Task: estimate the ML-r2SCAN with HSE06's shift result for Si0.69Ge0.21Al0.1O1.95 glass (remark: a learned potential made the glass; this method failed a lab check).
Answer: refractive index at 633 nm 1.505